A fitted model's guesses for possibly hypothetical materials

Cu2Y2Zn (P4/mbm), copper diffusing interstitially, path: the easiest / ML-r²SCAN on a learned potential's paths / migration energy: 0.24 eV
As2Cu3Ge2W (P63/mmc), (30-31) slab / ML-RPBE / work function: 4.51 eV
1L MoSSe (S side down)/Sb(0001) / ML-r²SCAN+rVV10 / work of adhesion W_adh for rigid separation: 0.26 J/m^2
As4Ni4Sc5Te2Y5 (P1), neutral vacant yttrium site, Y-rich chemical potentials / ML-r2SCAN / defect formation energy: 2.60 eV
CaO2Zn (Pna21), nitrogen substitutional on oxygen, defect formation energy minimized over growth conditions / ML-r²SCAN with HSE06 band edges (remark: further charges may be stable) / energy of defect formation with the Fermi level at the gap centre: 2.67 eV
CF3 (P-1), (01-2) slab / ML-r²SCAN+rVV10 / surface energy per unit area: 0.11 J/m^2
paraelectric BaAl2O4(0001)/tetragonal AgYTe2(001), fit 2 / ML-r²SCAN+rVV10 (remark: this method failed a lab check) / work of separation per unit area: 1.14 J/m^2
melt-quenched amorphous Ge–Sb–S (30 at.% Ge, 20 at.% Sb and 50 at.% S) / an ML model of a learned potential / density ρ: 3.84 g/cc
fcc Au(111)/trigonal CaMg2As2(10-11) / ML-r²SCAN+rVV10 (remark: this method failed a lab check) / work of separation per unit area: 1.19 J/m^2
TaB2 on top of β-Ga2O3(-201) / ML-r2SCAN / γ_int: 0.39 J/m^2
Ag2MgS4Si (Pmn21), (110) slab, from the bulk band edges / ML-r2SCAN / valence band maximum below the vacuum level: 5.68 eV
P4/nmm ZrS(001) on P63mc CdSe(11-20) / ML-r²SCAN+rVV10 with HSE06 band edges (remark: this method failed a lab check) / φBn: -0.29 eV
CaLi3Zn2 (Cmcm) / ML-r2SCAN / bulk modulus B: 27.0 GPa
Rb2SrMgSb2 (Pmc21) / ML-r²SCAN+rVV10 / electron effective mass: 0.194 m_0
LaC2 on Si(110) / ML-r2SCAN / γ_int: 0.25 J/m^2
Fm-3m GeTe(100) on P-4m2 AlGaAs2(100) [zincblende (110)] / ML-r²SCAN+rVV10 (remark: this method failed a lab check) / work of separation per unit area: 0.66 J/m^2